Estimates for ideal, clean interfaces

[surrogate r²SCAN+rVV10] Fm-3m LaMg3(110) on Fm-3m Rh(100): work of separation per unit area = 4.1 J m-2
[surrogate r²SCAN+rVV10] C49 ZrSi2(010)/tetragonal MnGa(001) stack: work of separation per unit area = 3.7 J m-2
[surrogate r²SCAN+rVV10] monoclinic As2Se3(010)/cubic CaSe(100) stack: work of separation per unit area = 0.4 J m-2
[surrogate r²SCAN+rVV10] F-43m BeTe(111)B on F-43m GaAs(111)B: work of separation per unit area = 1.1 J m-2
[surrogate r²SCAN+rVV10] F-43m CuBr(110) on I-42d CdGeAs2(100): work of separation per unit area = 0.3 J m-2
[surrogate r²SCAN+rVV10] hexagonal V2AlC(0001)/antifluorite Na2Te(111) stack (remark: this method failed a lab check: work of separation): work of separation per unit area = 1.2 J m-2
[surrogate r²SCAN+rVV10] Sn(100)/SiC(110) (zinc blende structure) interface (remark: this method failed its lab check): interface separation energy = 1.8 J m-2
[surrogate r²SCAN+rVV10] Ca(001)/N-terminated Ta2N(0001) (ε-Fe2N structure) interface (remark: this method has passed no lab check, and failed one on pairs that react): interface separation energy = 2.5 J m-2
[surrogate r²SCAN+rVV10] tetragonal WSi2(101)/tetragonal TiH2(101) stack: work of separation per unit area = 2.6 J m-2
[surrogate r²SCAN+rVV10] cubic LaNi2(111)/hexagonal Cr2AlC(0001) stack: work of separation per unit area = 3 J m-2
[surrogate r²SCAN+rVV10] hexagonal Sr(10-11)/bcc Mo(110) stack: work of separation per unit area = 2 J m-2
[surrogate r²SCAN+rVV10] Pa-3 RuTe2(110) on Fm-3m CdF2(110): work of separation per unit area = 0.7 J m-2
[surrogate r²SCAN+rVV10] Au(001)/B-terminated ScB2(11−21) (aluminium diboride structure) interface (remark: this method has passed no lab check, and failed one on pairs that react): interface separation energy = 2.8 J m-2
[surrogate r²SCAN+rVV10] orthorhombic BaB2Se6(001)/cubic PbTiO3(110) stack: work of separation per unit area = 0.5 J m-2
[surrogate r²SCAN+rVV10] hexagonal YB2(10-11)/rhombohedral AlF3(01-12) stack (remark: this method failed a lab check: work of separation): work of separation per unit area = 1 J m-2
[surrogate r²SCAN+rVV10] P63/m Nb3Se4(10-10) on Fm-3m Ag(100): work of separation per unit area = 1.2 J m-2
[surrogate r²SCAN+rVV10] hexagonal Co(10-10)/cubic Yb(111) stack: work of separation per unit area = 2.9 J m-2
[surrogate r²SCAN+rVV10] orthorhombic VB(010)/bcc Na(100) stack: work of separation per unit area = 1.1 J m-2
[surrogate r²SCAN+rVV10] cubic PdCu3(111)/rhombohedral Ti8C5(01-12) stack: work of separation per unit area = 3.1 J m-2
[surrogate r²SCAN+rVV10] cubic LuNiSb(110)/rock-salt LiI(100) stack: work of separation per unit area = 0.7 J m-2
[surrogate r²SCAN+rVV10] bcc W(111)/C15 ZrW2(100) stack: work of separation per unit area = 6 J m-2
[surrogate r²SCAN+rVV10] Sn(100)/MoSi2(001) (molybdenum disilicide structure) interface (remark: this method has passed no lab check, and failed one on pairs that react): interface separation energy = 1.6 J m-2
[surrogate r²SCAN+rVV10] tetragonal W5Si3(110)/tetragonal Nb4O5(100) stack: work of separation per unit area = 3.8 J m-2
[surrogate r²SCAN+rVV10] cubic ZrB12(100)/hexagonal InN(10-10) stack (remark: this method failed a lab check: work of separation): work of separation per unit area = 2.3 J m-2
[surrogate r²SCAN+rVV10] hexagonal SrPd5(10-10)/α-V3S(101) stack: work of separation per unit area = 3.8 J m-2
[surrogate r²SCAN+rVV10] hexagonal Ti5Si3(10-10)/orthorhombic Ni2Ge(001) stack: work of separation per unit area = 4.8 J m-2